Estimates, from a fitted model

Columns: ML-estimated highest phonon frequency [cm⁻¹]; ML-estimated Debye temperature [K]; ML-estimated Young modulus [GPa]
La₂Zn₀.₀₄Mn₀.₉₆NiO₆Pb₀.₁ = 661 400 168
Na₂H₄Pd = 1812 300 32.1
Cs₃TlH₆ = 1342 140 17.6
PrSeF = 294 310 119
K3Sb3Si2O13 = 1032 460 140
Ta₂Ag₆Pd₃Br₁₂Cl₁₀ = 351 130 18.9
Ho₃GaS₆ = 370 290 86
Rb2AsO2 = 735 210 31.2
NaLi₂P = 394 530 67
Ru12P7Nd2 = 457 400 257
Fe2S3 = 409 380 95
Cs₇Zn₂ = 142 52 3.04
SrWO₄Cl = 919 260 59
ZrPCl = 373 270 57
Rb₆Mn₂ZnAs₄ = 291 170 25.9
Rb₃V₂Cl₉ = 358 180 21.7
Mg₂As₀.₅P₁.₅O₇ = 1212 640 157
DyAs₅ = 265 270 84
RbTmSe₂ = 182 220 62
K₂Ti₂Si₂Pd₁₇ = 310 280 146
Ba5Sn3C = 334 160 38.8
RbBrF₄ = 540 170 18.2
F = 1108 160 8.9
O₃P₀.₅₅Sb₁.₄₅ = 1008 270 46.3
Zn₄MgSe₅ = 307 270 67
BHIN = 3469 180 21.6
Zn(FeSb₃)₄ = 257 300 132
Pt₀.₀₆Pd₀.₉₄ = 221 270 139
CrFeNiO₄ = 697 550 186
LaSn₂Ni₂ = 206 250 91
Li₈.₄Si₇Ni₃.₆ = 503 530 120
Rb₅Hg₂Br₅Cl₄ = 239 110 13.4